ML estimates for possibly hypothetical materials:

ML-r2SCAN+rVV10 with HSE06 band edges run on orthorhombic FeP2(010) on top of cubic InAs(111)A finished: VBO (FeP2 relative to InAs) = -0.69 eV